crystal; space group; case; theory; energy to exchange two nearby atoms [eV]
Y3La5O12; No. 230; La_Y + Y_La antisite pair, charge: 0; ML-r²SCAN; -0.03
NdBiO4; C2/c; Bi and Nd on each other's sites, charge: 0; ML-r²SCAN; 1.61
BaYMg5; P6/mmm; Mg and Ba on each other's sites, charge: 0; ML-r²SCAN; 1.11
LaCu3; No. 194; Cu_La + La_Cu antisite pair, charge: 0; ML-r²SCAN; 2.79
V2CrAl; No. 123; Al_Cr + Cr_Al antisite pair, charge: 0; ML-r²SCAN; 0.31
Li2Ca3Al9CdAg3; Immm; Ag and Al on each other's sites, charge: 0; ML-r²SCAN; 0.06
Hf2MoIr; No. 225; Mo_Ir + Ir_Mo antisite pair, charge: 0; ML-r²SCAN; 0.34
GeC; No. 156; C_Ge + Ge_C antisite pair, charge: 0; ML-r²SCAN; 4.94